Estimates, from a fitted model

For each compound: ML-estimated Debye temperature [K]; ML-estimated shear modulus [GPa]; ML-estimated enthalpy of formation [eV per atom]; ML-estimated bulk modulus K [GPa]; ML-estimated average volume per atom [Å³]
CsGaCuTe$_{3}$: 155, 11.7, -0.62, 22, 33.6
La$_{3}$Pd$_{0.8}$Ni$_{1.09}$Sn$_{7}$: 235, 33.6, -0.74, 75, 25.0
TaSe$_{1.4}$Te$_{0.6}$: 172, 25.1, -0.77, 47, 23.3
YbSi$_{2}$Ru$_{3}$ (space group P6/mmm): 353, 84, -0.65, 190, 15.30
Sr$_{5}$In$_{4}$Bi$_{5}$: 147, 18.2, -0.67, 33, 33.5
CaRu$_{4}$Bi$_{12}$ (space group Im$\bar{3}$): 167, 29.0, -0.09, 78, 26.1
Pd0.54Ir0.46: 360, 116, 0.07, 260, 14.33
Ba$_{2}$Zn$_{2}$Mn(SeO)$_{2}$: 220, 33.6, -1.87, 61, 19.88
SrAg$_{2}$GeSe$_{4}$: 176, 15.3, -0.77, 41, 25.3
NdGa$_{3}$Ir: 258, 45.9, -0.73, 110, 18.54
Hf$_{2}$RuIn$_{8}$: 213, 41.7, -0.27, 80, 21.8
LiAl$_{0.99}$Ga$_{0.01}$Ge: 485, 53, -0.36, 61, 17.83
Re$_{3}$Ge$_{6.88}$Ga$_{0.12}$: 427, 111, -0.04, 180, 15.47
Al$_{0.8}$Si$_{0.2}$: 421, 32.3, -0.03, 80, 16.73
ordered SiSe$_{0.5}$S$_{1.5}$: 196, 7.8, -0.79, 14, 25.5
LaInCo: 229, 28.6, -0.36, 60, 22.8
Y0.01Mg2.99Sb1.46Bi0.54: 205, 14.7, -0.45, 41, 26.6
LuBiRh (space group F$\bar{4}$3m): 190, 40.6, -0.79, 110, 21.9
BaGe$_{3}$Au (space group I4mm): 266, 34.8, -0.46, 70, 22.4
GeH6C2S: 223, 4.53, -0.10, 7.1, 12.48
Ag$_{0.85}$Ga$_{0.15}$: 221, 28.2, -0.02, 100, 16.87
Al$_{3}$Nb$_{6}$O$_{11}$: 600, 112, -2.70, 210, 11.27
ZrP$_{2}$S$_{6}$ (space group Fdd2): 204, 9.1, -0.82, 15, 25.1
Sm$_{4}$VPt: 173, 21.3, -0.41, 55, 26.7
GdRuSi$_{3}$: 375, 64, -0.70, 130, 16.84
Mn$_{2}$SbRh: 253, 42.8, -0.34, 110, 15.60
Ir0.58Rh0.36Se1.6O0.4: 238, 42.8, -0.49, 120, 17.76
AlAs$_{0.88}$P$_{0.12}$: 401, 43.4, -0.63, 76, 22.4
LaNiP: 317, 45.7, -1.25, 100, 19.24
Hf2SiAl: 355, 84, -0.70, 140, 17.93
OsO3 (space group Pm-3m): 377, 118, -0.96, 210, 12.76
Sn0.6Te0.8Se0.2Pb0.4: 185, 23.1, -0.35, 42, 31.5